CoHfP [#62], (101)-oriented surface | ML-r2SCAN | electron work function 3.57 eV
Ru4Zr3As [#166], (12-38)-oriented surface | ML-r2SCAN | electron work function 3.80 eV
AuSr2Te [#63], (001)-oriented surface | ML-r²SCAN+rVV10 | electron work function 2.84 eV
PtAs [#164], (01-11)-oriented surface | ML-r²SCAN+D4 | electron work function 4.87 eV